Surrogate-model predictions

{"formula": "ferroelectric orthorhombic HfO2", "case": "W–Ta defect pair (W_Hf–Ta_Hf)", "xc": "ML-HSE", "remark": "shallow levels aren't counted", "(−/3−) level relative to the valence band maximum [eV]": 5.05}
{"formula": "bixbyite In2O3", "case": "interstitial Mo (Mo_i) diffusion, doubly positive", "xc": "ML-predicted HSE", "migration barrier [eV]": 1.67}
{"formula": "zircon-type ZrSiO4", "case": "V_O-mediated S_O diffusion, net charge 0", "xc": "ML-predicted HSE", "migration barrier [eV]": 4.17}
{"formula": "β-Ga2O3", "case": "Be–Ba defect pair (Be_i–Ba_Ga)", "xc": "ML-estimated HSE", "Eb (EF at the CBM, positive means attraction) [eV]": 0.98}
{"formula": "HfSiO4", "sg": "I41/amd", "case": "vacancy–Te defect pair (V_Si–Te_O)", "xc": "estimated HSE", "Eb (Te_O[0] + V_Si[0] -> (Te_O-V_Si)[0], positive means attraction) [eV]": 7}
{"formula": "rutile GeO2", "case": "interstitial C (C_i) diffusion, net charge 0", "xc": "ML-estimated HSE", "migration barrier [eV]": 1.82}
{"formula": "tungstenite (WS2)", "sg": "P63/mmc", "case": "vacancy–Ti defect pair (V_W–Ti_W)", "xc": "ML-HSE", "remark": "shallow levels aren't counted", "(0/−) level relative to the valence band maximum [eV]": 0.06}
{"formula": "alpha-quartz SiO2", "sg": "P3221", "case": "B on Si's site next to Hf on Si's site", "xc": "ML-HSE", "Eb (EF at midgap, positive means attraction) [eV]": 0.31}
{"formula": "2H-AlN", "case": "Al–Mg defect pair (Al_i–Mg_Al)", "xc": "ML-HSE", "remark": "shallow levels aren't counted", "(2+/0) level relative to the valence band maximum [eV]": 4.45}
{"formula": "ZnTe", "sg": "F-43m", "case": "C migration by the vacancy mechanism, zinc-blende, on Te's site, paired with a vacancy of Te, charge 0", "xc": "surrogate r²SCAN", "migration barrier [eV]": 1.86}
{"formula": "4H-SiC", "sg": "P63mc", "case": "Ge on C's site next to Sc on Si's site", "xc": "ML-predicted HSE", "Eb (Ge_C[0] + Sc_Si[−] -> (Ge_C-Sc_Si)[−], positive means attraction) [eV]": -0.27}
{"formula": "Cu2O", "sg": "Pn-3m", "case": "vacancy–Ge defect pair (V_O–Ge_Cu)", "xc": "estimated HSE", "remark": "shallow levels aren't counted", "(+/0) level relative to the valence band maximum [eV]": 1.38}
{"formula": "zinc-blende GaAs", "sg": "F-43m", "case": "Li–Sc defect pair (Li_i–Sc_Ga)", "xc": "ML-HSE", "Eb (Sc_Ga[0] + Li_i[+] -> (Sc_Ga-Li_i)[+], positive means attraction) [eV]": 0.07}
{"formula": "InP", "sg": "F-43m", "case": "Hf migration by the interstitial mechanism, zinc-blende, charge +1", "xc": "estimated r²SCAN", "migration barrier [eV]": 1.46}
{"formula": "diamond cubic Si", "sg": "Fd-3m", "case": "O–As defect pair (O_Si–As_Si)", "xc": "ML-predicted HSE", "remark": "shallow levels aren't counted", "(0/−) level relative to the valence band maximum [eV]": 1}
{"formula": "zinc-blende CdTe", "sg": "F-43m", "case": "Li–In defect pair (Li_Cd–In_Cd)", "xc": "ML-estimated HSE", "Eb (In_Cd[+] + Li_Cd[−] -> (In_Cd-Li_Cd)[0], positive means attraction) [eV]": 0.32}
{"formula": "sapphire (Al2O3)", "case": "O–Fe defect pair (O_i–Fe_Al)", "xc": "estimated HSE", "remark": "shallow levels aren't counted", "(−/2−) level relative to the valence band maximum [eV]": 4.14}
{"formula": "zinc-blende BN", "case": "interstitial Co (Co_i) diffusion, singly positive", "xc": "ML-r²SCAN", "migration barrier [eV]": 1.76}
{"formula": "wurtzite GaN", "case": "Zn–Te defect pair (Zn_Ga–Te_N)", "xc": "ML-estimated HSE", "Eb (Te_N[+] + Zn_Ga[0] -> (Te_N-Zn_Ga)[+], positive means attraction) [eV]": 1.5}
{"formula": "zinc-blende SiGe", "sg": "F-43m", "case": "O on Ge's site next to interstitial Cu, an ordered alloy", "xc": "ML-HSE", "remark": "shallow levels aren't counted", "(+/−) level relative to the valence band maximum [eV]": 0.68}
{"formula": "diamond (C)", "case": "Be–Zn defect pair (Be_i–Zn_C)", "xc": "estimated HSE", "Eb (Zn_C[2−] + Be_i[+] -> (Zn_C-Be_i)[−], positive means attraction) [eV]": 3.35}
{"formula": "B4 ZnO", "case": "C–Ag defect pair (C_O–Ag_Zn)", "xc": "estimated HSE", "Eb (Ag_Zn[0] + C_O[+] -> (Ag_Zn-C_O)[+], positive means attraction) [eV]": 2.14}
{"formula": "monoclinic ZrO2", "case": "Nb–In defect pair (Nb_Zr–In_Zr)", "xc": "surrogate HSE", "Eb (neutral pair from neutral constituents, positive means attraction) [eV]": 3.5}
{"formula": "β-Si3N4", "case": "interstitial Ga (Ga_i) diffusion, singly negative", "xc": "surrogate r²SCAN", "migration barrier [eV]": 0.21}
{"formula": "2H-WSe2", "sg": "P63/mmc", "case": "Si–Cd defect pair (Si_W–Cd_W)", "xc": "surrogate HSE", "Eb (Cd_W[−] + Si_W[−] -> (Cd_W-Si_W)[2−], positive means attraction) [eV]": 0.33}
{"formula": "zinc-blende ZnSe", "case": "interstitial F (F_i) diffusion, singly positive", "xc": "ML-predicted r²SCAN", "migration barrier [eV]": 1.04}
{"formula": "HfZrO4", "sg": "Pc", "case": "La–In defect pair (La_Zr–In_Zr), an ordered alloy", "xc": "ML-predicted HSE", "Eb (In_Zr[+] + La_Zr[+] -> (In_Zr-La_Zr)[2+], positive means attraction) [eV]": 0.87}
{"formula": "diamond-cubic Ge", "sg": "Fd-3m", "case": "Zn-vacancy complex (V_Ge–Zn_Ge)", "xc": "ML-estimated HSE", "Eb (Zn_Ge[2−] + V_Ge[0] -> (Zn_Ge-V_Ge)[2−], positive means attraction) [eV]": 0.99}
{"formula": "zinc-blende GaP", "case": "Cl–W defect pair (Cl_i–W_Ga)", "xc": "ML-estimated HSE", "remark": "shallow levels aren't counted", "(−/2−) level's depth below the conduction band minimum [eV]": 0.02}
{"formula": "LiTaO3", "sg": "R3c", "case": "S migration by the vacancy mechanism, rhombohedral, on O's site, paired with a vacancy of O, charge +2", "xc": "surrogate HSE", "migration barrier [eV]": 2.05}
{"formula": "rhombohedral LaAlO3", "sg": "R-3c", "case": "Ag on Al's site next to Lu on Al's site", "xc": "ML-predicted HSE", "Eb (Ag_Al[0] + Lu_Al[0] -> (Ag_Al-Lu_Al)[0], positive means attraction) [eV]": 0.2}
{"formula": "anatase TiO2", "case": "Sn–Mg defect pair (Sn_Ti–Mg_Ti)", "xc": "ML-predicted HSE", "Eb (Mg_Ti[0] + Sn_Ti[0] -> (Mg_Ti-Sn_Ti)[0], positive means attraction) [eV]": 0.15}